ML estimates for materials that may not exist

Task: estimate the ML-r2SCAN result for AsBa4Ge3O14Tl (P-1).
Answer: lattice contribution to the thermal conductivity at 300 K (directional average, single isotope per element, r2SCAN + BTE) 1.15 W/(m·K)